Machine-learning estimates

ML-DFT-r2SCAN predicts that In and Pt on each other's sites in PtIn in Pnma (charge: 0) has a site-exchange energy for two neighboring atoms of 2.2 eV.
ML-DFT-r2SCAN predicts that AgSc$_{2}$O$_{2}$(PO$_{4}$) in C2/c, #15 has a ΔE$_{f}$ of -2.8 eV atom⁻¹.
an ML model of a dielectric-dependent hybrid + SOC gives the PbHf$_{0.25}$Ti$_{0.75}$O$_{3}$–BaZrO$_{3}$ heterointerface, strained to SrZrO$_{3}$ (001) (remark: this method failed a lab check) a conduction band offset ΔE$_{c}$ (positive if lower in PbHf$_{0.25}$Ti$_{0.75}$O$_{3}$) of 1.7 eV.
ML-r²SCAN+rVV10 with HSE06 band edges gives Sb on Mg's site in MgSiSb2 in I-42d (in the growth that favours it most) (remark: further charges may be stable) a defect formation energy E^f for a mid-gap Fermi level of 1.6 eV.